According to ML-r2SCAN shifted to the HSE06 gap, SrTi(AsO4)2 (Pm) has a 589 nm refractive index of 1.88.
According to ML-r2SCAN+rVV10 shifted to the HSE06 gap, HgSe (I4/m) has a 589 nm refractive index of 3.11.
At the ML-r2SCAN shifted to the HSE06 gap level, K2SiH6 (Fm-3m) shows a 589 nm refractive index of 1.74.
According to ML-r2SCAN+U shifted to the HSE06 gap, Ba2Ni3Fe8Sb2O22 (C2/m) has a 589 nm refractive index of 2.21.
At the ML-r2SCAN+rVV10 shifted to the HSE06 gap level, ordered Rb0.5Na0.5Br (R-3m) shows a 589 nm refractive index of 1.67.
At the ML-r2SCAN+U+rVV10 shifted to the HSE06 gap level, KTi2F6 (C2/m) shows a 589 nm refractive index of 1.37.
At the ML-r2SCAN+rVV10 shifted to the HSE06 gap level, BaCa2Te3 (Immm) shows a 589 nm refractive index of 2.61.
According to ML-r2SCAN+rVV10 shifted to the HSE06 gap, K4Mg10SiTe8Se6 (P4/mmm) has a 589 nm refractive index of 2.41.
According to ML-r2SCAN+U shifted to the HSE06 gap, SnMnF4 (R3m) has a 589 nm refractive index of 1.73.
According to ML-r2SCAN shifted to the HSE06 gap, Sr2OsO6 (P4_2/mnm) has a 589 nm refractive index of 2.84.
According to ML-r2SCAN+U shifted to the HSE06 gap, Mg2SbF7 (P2_1/c) has a 589 nm refractive index of 1.58.
According to ML-r2SCAN shifted to the HSE06 gap, Al6CuAsO12 (R-3) has a 589 nm refractive index of 1.82.
According to ML-r2SCAN+rVV10 shifted to the HSE06 gap, NbO2F2 (P42/m) has a 589 nm refractive index of 1.89.
At the ML-r2SCAN shifted to the HSE06 gap level, Zn4BeTe5 (P42/mmc) shows a 589 nm refractive index of 2.93.
According to ML-r2SCAN+rVV10 shifted to the HSE06 gap, Li7TaAs4 (Pmn2_1) has a 589 nm refractive index of 3.64.
According to ML-r2SCAN shifted to the HSE06 gap + SOC, Bi5CuTe8 (F-43m) has a 589 nm refractive index of 4.34.